Machine-learning estimates, not calculations

[ML-r²SCAN+rVV10] cubic LuMg (110) on β-PbF2 (111) (remark: this method failed a lab check: work of separation): work of interfacial separation = 2.24 J/m²
[ML-r²SCAN+rVV10] Rh (001) on top of ZrC (001) (rock salt structure) (remark: this method has passed no lab check, and failed one on pairs that react): work of separation (WoS) = 3.72 J/m²
[ML-r²SCAN+rVV10] MoSi2-type TaNi2 (001) on hexagonal WS2 (0001) (remark: this method failed a lab check: work of separation): work of interfacial separation = 1.4 J/m²
[ML-r²SCAN+rVV10] cubic Nb3Ge (100) on CsCl-type TlCl (100) (remark: this method failed a lab check: work of separation): work of interfacial separation = 0.97 J/m²
[ML-r²SCAN+rVV10] orthorhombic IrGe (001) on tetragonal Ni2B (211): work of interfacial separation = 3.48 J/m²
[ML-r²SCAN+rVV10] monoclinic TaSe3 (10-2) on fcc Cu (100): work of interfacial separation = 1.42 J/m²
[ML-r²SCAN+rVV10] F-43m AlP(110) on Fm-3m Ba2MgWO6(100): work of interfacial separation = 1.23 J/m²
[ML-r²SCAN+rVV10] P213 PtAl(100) on Fm-3m ThSe(100): work of interfacial separation = 1.94 J/m²
[ML-r²SCAN+rVV10] cubic YPo (100) on cubic TiN (100): work of interfacial separation = 0.84 J/m²
[ML-r²SCAN+rVV10] monoclinic HfTe3 (001) on orthorhombic LaInO3 (110) (remark: this method failed a lab check: work of separation): work of interfacial separation = 0.39 J/m²
[ML-r²SCAN+rVV10] fcc Pt (100) on pyrite-type CuS2 (100): work of interfacial separation = 2.36 J/m²
[ML-r²SCAN+rVV10] C15 PrMg2 (110) on cubic CsBr (100) (remark: this method failed a lab check: work of separation): work of interfacial separation = 0.48 J/m²
[ML-r²SCAN+rVV10] R-3m CdCl2(0001) on Fm-3m Li2Te(111): work of interfacial separation = 0.19 J/m²
[ML-r²SCAN+rVV10] orthorhombic CoGe2 (110) on Heusler Co2MnGe (110): work of interfacial separation = 3.19 J/m²
[ML-r²SCAN+rVV10] fcc Al (110) on cubic KBr (100) (remark: this method failed a lab check: work of separation): work of interfacial separation = 0.24 J/m²
[ML-r²SCAN+rVV10] La (001) on top of MgF2 (101) (rutile structure) (remark: this method failed a lab check: a work of adhesion's change between two substrates): work of separation (WoS) = 0.71 J/m²
[ML-r²SCAN+rVV10] trigonal SrGeTeO6 (0001) on cubic ZrO2 (110): work of interfacial separation = 0.9 J/m²
[ML-r²SCAN+rVV10] trirutile MgSb2O6 (100) on trigonal CdAs2O6 (10-12): work of interfacial separation = 1.1 J/m²
[ML-r²SCAN+rVV10] cubic LuMg (100) on cubic Mo3Si (100): work of interfacial separation = 3.39 J/m²
[ML-r²SCAN+rVV10] monoclinic TaS3 (10-1) on monoclinic ScTaO4 (010) (remark: this method failed a lab check: work of separation): work of interfacial separation = 0.28 J/m²
[ML-r²SCAN+rVV10] Ru (0001) on top of PdSi (011) (MnP structure) (remark: this method has passed no lab check, and failed one on pairs that react): work of separation (WoS) = 3.87 J/m²
[ML-r²SCAN+rVV10] bcc K (110) on TiSi2 (001) [Cmcm]: work of interfacial separation = 0.8 J/m²
[ML-r²SCAN+rVV10] monoclinic Pt3Si (10-1) on tetragonal Sm2O2Te (103) (remark: this method failed a lab check: work of separation): work of interfacial separation = 1.53 J/m²
[ML-r²SCAN+rVV10] orthorhombic IrSi (011) on hexagonal Pt2Ge (10-10): work of interfacial separation = 2.97 J/m²